Surrogate-model predictions

{"compound": "La(111) on TiO2-ended BaTiO3(001) (cubic perovskite structure)", "method": "estimated r2SCAN+rVV10", "remark": "this method failed a lab check: a work of adhesion's change between two substrates", "work of separation [J/m²]": 2.88}
{"compound": "Na2PtO2(010) on a Tm2O2S(0001) substrate", "method": "estimated r2SCAN+rVV10", "work of separation [J/m²]": 1.1}
{"compound": "Rh(001) on LiGaO2(100) (β-NaFeO2 structure)", "method": "estimated r2SCAN+rVV10", "remark": "this method failed a lab check: a work of adhesion's change between two substrates", "work of separation [J/m²]": 2.36}
{"compound": "Pt2Te3(0001) on an AuSn(0001) substrate", "method": "estimated r2SCAN+rVV10", "work of separation [J/m²]": 0.92}
{"compound": "I4/mmm Hf3Te2(001) on Fm-3m Ni(100)", "method": "estimated r2SCAN+rVV10", "work of separation [J/m²]": 1.55}
{"compound": "CoGa3(100) on an InTe(100) substrate", "method": "estimated r2SCAN+rVV10", "work of separation [J/m²]": 1.2}
{"compound": "P6/mmm AlB2(0001) on Fm-3m CoSi2(111)", "method": "estimated r2SCAN+rVV10", "work of separation [J/m²]": 2.31}
{"compound": "Pt(111) on a VN(100) substrate", "method": "estimated r2SCAN+rVV10", "work of separation [J/m²]": 2.61}
{"compound": "Zr5Al3C(10-10) on a Nb2B3(010) substrate", "method": "estimated r2SCAN+rVV10", "work of separation [J/m²]": 3.72}
{"compound": "I4/mmm NbPd3(101) on R-3m NaTlO2(10-14)", "method": "estimated r2SCAN+rVV10", "remark": "this method failed a lab check: work of separation", "work of separation [J/m²]": 3.92}
{"compound": "Y2BiO2(001) on a LiTl(100) substrate", "method": "estimated r2SCAN+rVV10", "work of separation [J/m²]": 1.79}
{"compound": "NdPt2(110) on a NdScO3(100) substrate", "method": "estimated r2SCAN+rVV10", "remark": "this method failed a lab check: work of separation", "work of separation [J/m²]": 1.82}
{"compound": "Mo2N(001) on a BaSe(100) substrate", "method": "estimated r2SCAN+rVV10", "remark": "this method failed a lab check: work of separation", "work of separation [J/m²]": 0.84}
{"compound": "P63/mmc Hf(0001) on Cmcm Nb2B3(010)", "method": "estimated r2SCAN+rVV10", "work of separation [J/m²]": 4.24}
{"compound": "YSi(001) on a HfB12(100) substrate", "method": "estimated r2SCAN+rVV10", "work of separation [J/m²]": 2.97}
{"compound": "Nb3Ge(100) on a LuS(100) substrate", "method": "estimated r2SCAN+rVV10", "work of separation [J/m²]": 2.38}
{"compound": "Pd3S(111) on a ScAl3(100) substrate", "method": "estimated r2SCAN+rVV10", "work of separation [J/m²]": 4.29}
{"compound": "V6C5(0001) on a Mg3NF3(100) substrate", "method": "estimated r2SCAN+rVV10", "remark": "this method failed a lab check: work of separation", "work of separation [J/m²]": 1.15}
{"compound": "MnTiO3(01-12) on an AlGaN2(100) [wurtzite (11-20)] substrate", "method": "estimated r2SCAN+rVV10", "work of separation [J/m²]": 3.21}
{"compound": "K2O(110) on a Li3Sb(110) substrate", "method": "estimated r2SCAN+rVV10", "work of separation [J/m²]": 1.1}
{"compound": "P6/mmm CoSn(20-21) on P63mc ZnO(10-10)", "method": "estimated r2SCAN+rVV10", "remark": "this method failed a lab check: work of separation", "work of separation [J/m²]": 1.24}
{"compound": "Th(111) on a SrGd2O4(100) substrate", "method": "estimated r2SCAN+rVV10", "remark": "this method failed a lab check: work of separation", "work of separation [J/m²]": 1.38}
{"compound": "NbIr3(110) on a CuScO2(11-22) substrate", "method": "estimated r2SCAN+rVV10", "remark": "this method failed a lab check: work of separation", "work of separation [J/m²]": 2.74}
{"compound": "Cu2CdGeSe4(001) on a Ba3TiS5(001) substrate", "method": "estimated r2SCAN+rVV10", "work of separation [J/m²]": 0.74}
{"compound": "Ni3Si(111) on a GaSb(110) substrate", "method": "estimated r2SCAN+rVV10", "remark": "this method failed a lab check: work of separation", "work of separation [J/m²]": 1.91}
{"compound": "tetragonal YSi2(001) on a FeCo(110) substrate", "method": "estimated r2SCAN+rVV10", "work of separation [J/m²]": 3.5}
{"compound": "R-3m Ti8C5(01-12) on Pm-3m ScAl3(100)", "method": "estimated r2SCAN+rVV10", "work of separation [J/m²]": 2.44}
{"compound": "ZrIr3(111) on an Al5C3N(0001) substrate", "method": "estimated r2SCAN+rVV10", "remark": "this method failed a lab check: work of separation", "work of separation [J/m²]": 2.39}
{"compound": "NiB(010) on an AgAlSe2(101) substrate", "method": "estimated r2SCAN+rVV10", "remark": "this method failed a lab check: work of separation", "work of separation [J/m²]": 1.29}
{"compound": "Ni(111)/Al-ended Ta2AlC(0001) (211 MAX structure) interface", "method": "estimated r2SCAN+rVV10", "remark": "this method has passed no lab check, and failed one on pairs that react", "work of separation [J/m²]": 4.49}
{"compound": "LaSe(100) on a BaMg2As2(10-11) substrate", "method": "estimated r2SCAN+rVV10", "remark": "this method failed a lab check: work of separation", "work of separation [J/m²]": 0.98}
{"compound": "HfS2(0001) on a KF(100) substrate", "method": "estimated r2SCAN+rVV10", "work of separation [J/m²]": 0.2}